These calculated values have been blurred a little, so none is exact

formula  system  method  remark  complex binding energy for total charge +1 [eV]
monoclinic HfO2  complex of an In_Hf substitution and a Zr_Hf substitution  approximate HSE06  the host may rearrange around In_Hf(+1)  0.22